Estimates, from a fitted model

# ML-estimated Debye temperature θ_D [K]; ML-estimated shear modulus [GPa]; ML-estimated enthalpy of formation [eV/atom]; ML-estimated highest zone-center phonon frequency [cm⁻¹]; ML-estimated point of fusion [K]
Zn₂InAgSe₄ 219 20.6 -0.64 225 1300
Te2FeI 160 15.2 -0.19 244 930
Eu₅Ge₃ 202 24.7 -0.81 169 1500
Ni₅Ge₂ 385 63 -0.29 302 1300
SnCu₃N 265 41.2 0.13 495 990
Zn₈SiGeAs₈ 311 39.1 -0.27 358 1200
CoFe₆Yb 335 58 -0.05 320 1400
YbMg₂Ni₉ 372 62 -0.22 328 1500
Er₂Ga₁₂Pd 291 40.7 -0.40 256 920
Im-3 EuOs4Sn12 242 47.3 -0.17 219 1400
Fe₄Ga₂Sr₃ 236 22.0 -0.09 267 1000
BaSi₃ 337 29.5 -0.35 423 1300
LuAuSn₄ 198 28.0 -0.39 163 950
YW₆Si₆ 483 142 -0.36 478 2300
Mn₂CdP₂ 302 34.2 -0.41 333 1400
Ir₀.₅₁Re₀.₄₉ 446 249 -0.29 171 3000